Q: What does ML-r²SCAN give for crystalline WZn on amorphous HfO2 with 4.5 O/nm² between them (remark: a learned potential made the glass)?
A: The unrelaxed Wad is 2.91 J m-2.

Task: estimate the ML-r²SCAN result for crystalline Ta3WN4/a-Al2O3 (remark: a learned potential made the glass).
Answer: unrelaxed Wad 1.09 J m-2

Task: estimate the ML-r²SCAN result for TaY on amorphous HfSiO4 (remark: a learned potential made the glass).
Answer: unrelaxed Wad 2.76 J m-2

Q: What does ML-r²SCAN give for MoSi/a-Al2O3 (remark: a learned potential made the glass)?
A: The unrelaxed Wad is 1.13 J m-2.

Q: What does ML-r²SCAN give for crystalline NbRu/a-HfO2, interfacial oxygen 2 nm⁻² (remark: a learned potential made the glass)?
A: The unrelaxed Wad is 3.28 J m-2.

Q: What does ML-r²SCAN give for crystalline MoScN2/a-Al2O3, interfacial oxygen 4.5 nm⁻² (remark: a learned potential made the glass)?
A: The unrelaxed Wad is 3.75 J m-2.

Q: What does ML-r²SCAN give for BeHf/a-ZrO2 (remark: a learned potential made the glass)?
A: The unrelaxed Wad is 4.29 J m-2.

Task: estimate the ML-r²SCAN result for NiSn on amorphous Al2O3 (remark: a learned potential made the glass).
Answer: unrelaxed Wad 0.31 J m-2

Task: estimate the ML-r²SCAN result for Cu3Ta/a-ZrO2 (remark: a learned potential made the glass).
Answer: unrelaxed Wad 1.55 J m-2

Q: What does ML-r²SCAN give for largely disordered Au3Cr on amorphous ZrO2 (remark: a learned potential made the glass)?
A: The unrelaxed Wad is 1.36 J m-2.

Task: estimate the ML-r²SCAN result for Hf3Zr/a-Al2O3 (remark: a learned potential made the glass).
Answer: unrelaxed Wad 3.83 J m-2

Q: What does ML-r²SCAN give for GaY on amorphous ZrO2 (remark: a learned potential made the glass)?
A: The unrelaxed Wad is 3.56 J m-2.

Task: estimate the ML-r²SCAN result for crystalline Ti3YC4/a-HfSiO4 (remark: a learned potential made the glass).
Answer: unrelaxed Wad 2.74 J m-2

Q: What does ML-r²SCAN give for Sc3Si/a-SiO2 (remark: a learned potential made the glass)?
A: The unrelaxed Wad is 3.26 J m-2.

Task: estimate the ML-r²SCAN result for CrTa/a-HfO2 (remark: a learned potential made the glass).
Answer: unrelaxed Wad 3.25 J m-2

Q: What does ML-r²SCAN give for Au3La on amorphous HfO2 (remark: a learned potential made the glass)?
A: The unrelaxed Wad is 2.15 J m-2.

Q: What does ML-r²SCAN give for crystalline Nb3VN4/a-Al2O3 (remark: a learned potential made the glass)?
A: The unrelaxed Wad is 1.40 J m-2.

Q: What does ML-r²SCAN give for Au3Lu/a-ZrO2 (remark: a learned potential made the glass)?
A: The unrelaxed Wad is 2.07 J m-2.

Q: What does ML-r²SCAN give for BeSr/a-ZrO2, interfacial oxygen 4.5 nm⁻² (remark: a learned potential made the glass)?
A: The unrelaxed Wad is 3.42 J m-2.

Task: estimate the ML-r²SCAN result for Rh3Pt/a-HfO2 (remark: a learned potential made the glass).
Answer: unrelaxed Wad 1.66 J m-2

Task: estimate the ML-r²SCAN result for largely disordered Hf3La/a-HfO2 (remark: a learned potential made the glass).
Answer: unrelaxed Wad 3.83 J m-2

Task: estimate the ML-r²SCAN result for crystalline TaTlN2/a-ZrO2 (remark: a learned potential made the glass).
Answer: unrelaxed Wad 1.49 J m-2

Task: estimate the ML-r²SCAN result for IrMg/a-HfO2, interfacial oxygen 4.5 nm⁻² (remark: a learned potential made the glass).
Answer: unrelaxed Wad 3.81 J m-2

Task: estimate the ML-r²SCAN result for Ca3Pt on amorphous HfSiO4 (remark: a learned potential made the glass).
Answer: unrelaxed Wad 2.35 J m-2